Machine-learning estimates, not calculations

ML-predicted r2SCAN+rVV10 predicts that orthorhombic CrB(010) on top of hexagonal SrAg₅(0001) has a work of interfacial separation of 2.61 J/m^2.

ML-predicted r2SCAN+rVV10 gives tetragonal CuAu(101) on top of cubic ScB₁₂(111) a work of interfacial separation of 3.2 J/m^2.

ML-predicted r2SCAN+rVV10 gives hexagonal YCu₅(101̄0) on top of monoclinic Ni₃Sn₄(001) a work of interfacial separation of 2.46 J/m^2.

ML-predicted r2SCAN+rVV10 predicts that hexagonal ZnO(101̄0) on top of cubic LaN(100) has a work of interfacial separation of 1.51 J/m^2.

ML-predicted r2SCAN+rVV10 gives face-centered cubic Rh(100) on top of B2 TbZn(110) a work of interfacial separation of 4.47 J/m^2.

ML-predicted r2SCAN+rVV10 predicts that tetragonal CoSn₂(100) on top of cementite-type Cr₃C(001) has a work of interfacial separation of 3.57 J/m^2.

ML-predicted r2SCAN+rVV10 predicts that β-Ta₂N(112̄1̄) on top of orthorhombic PbO(100) (remark: this method failed a lab check: work of separation) has a work of interfacial separation of 0.83 J/m^2.

ML-predicted r2SCAN+rVV10 predicts that Be(0001)/TiSi₂(001) (C54 type) (remark: this method has passed no lab check, and failed one on pairs that react) has a work of separation (WoS) of 2.72 J/m^2.

ML-predicted r2SCAN+rVV10 gives cubic Laves phase MgCu₂(111) on top of face-centered cubic Al(100) a work of interfacial separation of 3 J/m^2.

ML-predicted r2SCAN+rVV10 gives hexagonal Zr(101̄0) on top of TiSi₂(001) (Fddd) a work of interfacial separation of 3.77 J/m^2.

ML-predicted r2SCAN+rVV10 predicts that cubic LaZn(110) on top of orthorhombic GdAlO₃(001) (remark: this method failed a lab check: work of separation) has a work of interfacial separation of 1.47 J/m^2.

ML-predicted r2SCAN+rVV10 predicts that face-centered cubic Al(111) on top of rhombohedral Ag₃AsSe₃(112̄0) (remark: this method failed a lab check: work of separation) has a work of interfacial separation of 1.19 J/m^2.

ML-predicted r2SCAN+rVV10 predicts that hexagonal Zr(0001) on top of orthorhombic NiGe(001) has a work of interfacial separation of 4.16 J/m^2.

ML-predicted r2SCAN+rVV10 predicts that tetragonal Sn(100) on top of tetragonal BaCu₂O₂(100) (remark: this method failed a lab check: work of separation) has a work of interfacial separation of 0.88 J/m^2.

ML-predicted r2SCAN+rVV10 predicts that tetragonal Hf₅Te₄(110) on top of hcp Er(101̄0) has a work of interfacial separation of 1.72 J/m^2.

ML-predicted r2SCAN+rVV10 gives monoclinic Ni₅Ge₃(110) on top of emplectite BiCuS₂(001) (remark: this method failed a lab check: work of separation) a work of interfacial separation of 1.43 J/m^2.

ML-predicted r2SCAN+rVV10 gives P63/mcm Hf5Si3(10-11) on P63/mmc Nd(0001) a work of interfacial separation of 2.47 J/m^2.

ML-predicted r2SCAN+rVV10 gives monoclinic Ta₂O₅(100) on top of palmierite-type Ba₃P₂O₈(0001) a work of interfacial separation of 0.62 J/m^2.

ML-predicted r2SCAN+rVV10 predicts that hexagonal YSi₂(101̄1) on top of 3C-Ag(111) has a work of interfacial separation of 1.69 J/m^2.

ML-predicted r2SCAN+rVV10 gives Fm-3m Au(100) on P-3m1 AgScSe2(0001) (remark: this method failed a lab check: work of separation) a work of interfacial separation of 1.44 J/m^2.

ML-predicted r2SCAN+rVV10 predicts that cubic AlP(111)A on top of rhombohedral SmSI(0001) has a work of interfacial separation of 0.45 J/m^2.

ML-predicted r2SCAN+rVV10 predicts that cubic Laves phase YRh₂(111) on top of cubic SrPd₂(111) has a work of interfacial separation of 3.36 J/m^2.

ML-predicted r2SCAN+rVV10 predicts that monoclinic ZrTe₃(101̄) on top of tetragonal Hf₃Te₂(001) has a work of interfacial separation of 0.33 J/m^2.

ML-predicted r2SCAN+rVV10 predicts that cubic TbHg(110) on top of cubic LaNi₂(111) has a work of interfacial separation of 2.31 J/m^2.